Estimates, from a fitted model

Table. ML-estimated linear thermal expansion coefficient [10⁻⁶ K⁻¹].
BaO₈PtV₂ | 7.5
Sr₀.₈Ba₀.₂O | 14.2
Cu₇Zn₃Eu₂Sr₃Se₁₅ | 14.1
Cu₁₃Sc | 15.8
monoclinic CdGeAsP (Cc) | 6.4
Sn₂CaS₅ | 13.3
Ni2MnH6 | 17.6
hexagonal GaV₂Te (P6₃/mmc) | 13.1
Mg₂Pd₀.₃Pt₀.₇ | 16.7
MoTb₂ | 9.8
Sb₁₁Zr₈ | 11.9
MnMgK₂Te₄ | 22.7
VPrSe₂O₈ | 12.5
La₀.₉₇Gd₀.₀₃GaO₃ | 10.0
Zn₅MnCe₃ | 15.2
Sb₀.₀₁Mo₀.₉₉Pb₂O₅ | 28.8
FeYO₄ | 8.2
Hf0.99Rh0.01 (Im-3m) | 7.9
Na₀.₉₄Ti₀.₇Ni₀.₃O₂ | 14.4
BaGa₂Ti₂O₈ | 6.1
monoclinic V₄Nb (C2/m) | 8.2
Sn₀.₀₈Pb₀.₉₂ | 27.3
BiGdO₃ | 11.1
Zr₆Nb₁₂C₄N₁₇ | 7.0